Surrogate-model predictions

compound, theory, remark, work of separation [J/m²]
tantalum arsenide (001) [I4₁md]/TmIn₃(100) [Pm3̄m] stack, ML-r2SCAN+rVV10, -, 3.02
Pm-3m TaIr3(110) on P63/mmc InGaO3(11-20), ML-r2SCAN+rVV10, this method failed a lab check: work of separation, 2.9
tin(100) [I4₁/amd]/thallium bromide (110) [Pm3̄m] stack, ML-r2SCAN+rVV10, this method failed a lab check: work of separation, 0.42
Fd-3m Bi2Ru2O7(100) on Pm-3m TmTl(100), ML-r2SCAN+rVV10, -, 4.71
Co₂MnSn(110) [Fm3̄m]/Nb₂Se(001) [C2/m] stack, ML-r2SCAN+rVV10, -, 1.87
ruthenium diphosphide (001) [Pnnm]/ferric oxide (0001) [R3̄c] stack, ML-r2SCAN+rVV10, -, 1.72
P63/mmc V2AlC(10-10) on P42/mnm SnO2(100), ML-r2SCAN+rVV10, this method failed a lab check: work of separation, 1.75
P-62m CaAgP(10-10) on C2/m As2Te3(001), ML-r2SCAN+rVV10, -, 1.14
lanthanum tristannide (110) [Pm3̄m]/calcium cyanamide (112̄0) [R3̄m] stack, ML-r2SCAN+rVV10, this method failed a lab check: work of separation, 1.05
cobalt(0001) [P6₃/mmc]/CuAu₃(100) [Pm3̄m] stack, ML-r2SCAN+rVV10, -, 3.4
iron platinum (101) [P4/mmm]/Pt₃Ge(101) [I4/mcm] stack, ML-r2SCAN+rVV10, -, 3.54
TiRu(110) [Pm3̄m]/Ta₅B₆(010) [Cmmm] stack, ML-r2SCAN+rVV10, -, 5.8
yttrium scandate (100) [Pnma]/silver chloride (110) [Fm3̄m] stack, ML-r2SCAN+rVV10, -, 1.21
YbPd(110) [Pm3̄m]/diniobium carbide (100) [Pnma] stack, ML-r2SCAN+rVV10, -, 2.73
sodium chloride (100) [Fm3̄m]/RbAgO(110) [I4/mmm] stack, ML-r2SCAN+rVV10, -, 0.29
diplatinum silicide (101) [I4/mmm]/strontium bromide (100) [P4/n] stack, ML-r2SCAN+rVV10, this method failed a lab check: work of separation, 0.77